{"formula": "Tl6CoF12", "sg": "R-3", "case": "(11-20) surface", "xc": "ML-r²SCAN", "surface energy γ [J/m²]": 0.2}
{"formula": "amorphous Si54Al38B8 oxynitride with 50% N", "xc": "ML-r²SCAN with HSE06's shift", "remark": "a learned potential made the glass; this method failed a lab check", "predicted Tauc optical gap [eV]": 5.1}